# Output of a DFT surrogate for real and hypothetical materials (not first-principles results)

## Re(0001)/1L PtTe<sub>2</sub>
ML-r2SCAN+rVV10 results
unrelaxed work of adhesion: 1.73 J/m2

## a-Ge<sub>33</sub>Se<sub>38</sub>Si<sub>29</sub>
an ML model of a learned potential results
ρ: 3.99 g cm⁻³

## In<sub>0.125</sub>Al<sub>0.1875</sub>Ga<sub>0.6875</sub>As<sub>0.5625</sub>P<sub>0.4375</sub>–AlGaAs (Al fraction 0.5625) heterointerface on a (001) GaAs<sub>0.625</sub>Sb<sub>0.375</sub> substrate
ML-HSE06 with spin–orbit coupling results
remark: this method failed a lab check
valence band offset ΔE<sub>v</sub> (positive if lower in Al<sub>0.5625</sub>Ga<sub>0.4375</sub>As): 0.09 eV

## Cs<sub>2</sub>TlMg<sub>2</sub>F<sub>7</sub> in P1, no. 1
ML-r2SCAN meta-GGA results
ΔE<sub>f</sub>: -3.23 eV per atom

## CuNi<sub>2</sub>Si<sub>2</sub> in I4/mmm, no. 139
ML-r2SCAN meta-GGA results
bulk resistivity at room temperature: 11.2 μΩ-cm

## a-B<sub>0.83</sub>Bi<sub>0.17</sub>O<sub>1.5</sub>
ML-r2SCAN meta-GGA results
remark: a learned potential made the glass
low-frequency dielectric constant: 6.75

## I4/mmm In(001) on Pnma ThS2(001), fit 2
ML-r2SCAN+rVV10 with HSE06 band edges results
remark: this method failed a lab check
Φ<sub>Bn</sub>: 0.21 eV

## (111)-oriented La<sub>4</sub>RhAu surface in Pm, no. 6
ML-r2SCAN meta-GGA results
surface energy γ: 0.78 J/m2

## amorphous SiO2/HfO2 with an oxide layer of 50% Ce and 50% Nd
ML-r2SCAN meta-GGA results
remark: a learned potential made the glass; this method failed a lab check; the HfO2 is largely crystalline
ΔV<sub>T</sub>: -0.512 V

## Pt<sub>3</sub>Sn(111)–MoC(10−11) (tungsten carbide type) interface
ML-r2SCAN+rVV10 results
remark: this method failed a lab check
ideal work of separation: 3.58 J/m2

## Ta<sub>2</sub>PtSe<sub>2</sub>S<sub>4</sub> in Pmn2<sub>1</sub>, no. 31
ML-HSE06 hybrid DFT results
predicted bandgap energy: 0.00 eV

## lanthanum sulfofluoride in P2<sub>1</sub>/m, no. 11, vacancy on the F sublattice, optimal growth conditions for forming the defect
ML-r2SCAN+rVV10 with HSE06 band edges results
remark: further charges may be stable
formation energy ΔE<sub>f</sub> with the Fermi level at the center of the bandgap: -0.68 eV

## a-SiO<sub>2</sub>/a-HfO<sub>2</sub> (oxide layer: 75% Li + 25% Rb)
ML-r2SCAN meta-GGA results
remark: a learned potential made the glass; this method failed a lab check; the HfO2 is largely crystalline
ΔV<sub>T</sub>: -1.323 V

## Y<sub>2</sub>Ir<sub>4</sub>AgSi<sub>3</sub> in P-4m2, no. 115
ML-r2SCAN meta-GGA results
plasma frequency ω<sub>p</sub>: 3.67 eV

## ScZr<sub>5</sub>Al<sub>3</sub> in P6<sub>3</sub>/mcm, no. 193
ML-r2SCAN meta-GGA results
plasma frequency ω<sub>p</sub>: 3.11 eV

## CaTiO<sub>3</sub>(100) grown on BiOI(001)
ML-r2SCAN+rVV10 with HSE06 band edges results
valence band offset ΔE<sub>v</sub> (positive if lower in BiOI): -0.51 eV